# Learned estimates of DFT results for real and hypothetical materials (not simulated directly)

fcc Cu, isolated Hf solute atom; ML-r2SCAN; ΔH_sol (elemental solute reference) 0.60 eV
ZrVSi on a Si(100) substrate, with Ge segregated at the interface; ML-r2SCAN with HSE06 band edges (remark: this method failed a lab check); ΦBn 0.31 eV
As2 Ni1 O6 (No. 2), (010) surface plane; ML-r2SCAN+U; E_surf 0.61 J m-2
Bi3 Ga1 O6 (No. 148), neutral V_O, O-rich growth conditions; ML-r2SCAN; E_f 3.24 eV
Nb3N4 (P63/m); ML-r2SCAN, quasi-harmonic to first order; r2SCAN-calculated average linear thermal expansivity at T = 300 K 5.0 ×10⁻⁶ K⁻¹
ordered Sc0.5Ga0.5N (No. 26), (110) surface plane; ML-r2SCAN; ionization potential 4.68 eV
crystalline W3ScN4/a-HfO2 gate stack; ML-r2SCAN (remark: a learned potential made the glass; this method failed a lab check); effective work function (EWF) 4.09 eV
SrMoO4(001) [I41/a] on a BaAgP(10-10) [P63/mmc] substrate; ML-r2SCAN+rVV10 (remark: this method failed a lab check); separation work 0.47 J m-2
amorphous Si0.88Hf0.12OxNy (N/(N+O) = 0.39); ML-r2SCAN (remark: a learned potential made the glass); static dielectric constant ε0 6.94
WIr (Pmma); ML-r2SCAN, quasi-harmonic to first order; r2SCAN-calculated average linear thermal expansivity at T = 300 K 5.8 ×10⁻⁶ K⁻¹
amorphous Al0.38Ta0.27La0.2Si0.15O1.845; ML-r2SCAN (remark: a learned potential made the glass); energy of formation per atom -3.20 eV/atom
Cd1 K2 O4 Si1 (No. 82), (120) surface plane, from the bulk band edges; ML-r2SCAN; ionization potential 4.69 eV
Ca3 Ir2 Ni3 (No. 47); ML-r2SCAN; plasma energy ħω_p 3.36 eV
MgGa2Sn (P4/mmm); ML-r2SCAN; predicted band gap Eg 0.00 eV
SrHfO3/BiSc0.75In0.25O3 on BiSc0.75In0.25O3(001); an ML model of a dielectric-dependent hybrid+SOC (remark: this method failed a lab check); ΔEc (second layer relative to the first layer) -1.62 eV
La2ZnPtO6 (P21/c), (102) surface; ML-r2SCAN; ionization potential 4.99 eV
Ac2 Ag2 Ge4 Y1 (No. 6); ML-r2SCAN; ΔEf -0.66 eV/atom
Ag7 Ba3 Mg2 (No. 166), (11-20) surface plane; ML-RPBE; RPBE-calculated oxygen adsorption energy ΔE_O* -1.63 eV
olivine-type Er2ZnS4, Li_Zn; an ML model of the study of a defect (r2SCAN, against HSE06's band edges) (remark: further charges may be stable); ΔHf of the defect at EF = E_VBM + Eg/2 in its most favorable growth limit -0.15 eV
C14H17N5 (No. 1); ML-r2SCAN+rVV10; CBM effective mass 5.7 m0
YGe3(010) [Cmcm] on a NbO2(100) [I41/a] substrate; ML-r2SCAN+rVV10 with HSE06 band edges (remark: this method failed a lab check); ΦBn 0.43 eV
N2 Sn1 Zn1 (No. 26); ML-HSE06; predicted band gap Eg 1.25 eV
amorphous Hf0.67Al0.21Ti0.12O1.895; ML-r2SCAN with HSE06's shift (remark: a learned potential made the glass; this method failed a lab check); predicted optical gap E_opt from Tauc extrapolation 4.34 eV
MoP(10-10) [P-6m2] on an AlInN2(010) [Pmc21] [wurtzite (10-10)] substrate; ML-r2SCAN+rVV10 with HSE06 band edges (remark: this method failed a lab check); ΦBn 0.21 eV